Source of all values: a machine-learned model estimating the named method's output, not calculations or measurements. Some random noise has been added.

In this work, the interface segregation energy for tellurium occupying one Ge site at the plane of contact between Cr$_3$Ge and Ge(111) (remark: an idealized interface) at the ML-predicted r²SCAN level is -2.44 eV.
Next is a single palladium interstitial at the interface that Si(001) forms with VRh (remark: an idealized interface), where ML-predicted r²SCAN puts the interfacial segregation energy at -1.47 eV.
For arsenic occupying one Si site at the interface of Si(001) with an overlayer of Nb$_2$O$_5$ (remark: an idealized interface; a learned potential made the glass), we find the ML-predicted r²SCAN segregation energy per atom (most stable interface position minus a position inside the semiconductor) to be -0.49 eV.
Here the binding energy (positive if they attract) (between neutral defects) for a nearest-neighbor Se$_\text{O}$–Zn$_\text{i}$ pair in hafnium silicate (I4$_{1}$/amd) is given by ML-predicted HSE as about 0.2 eV.
ML-predicted HSE predicts the binding energy (positive if they attract) (between neutral defects) for the Mo_{i}-V_{As} complex in B3 aluminum arsenide to be 2.03 eV.
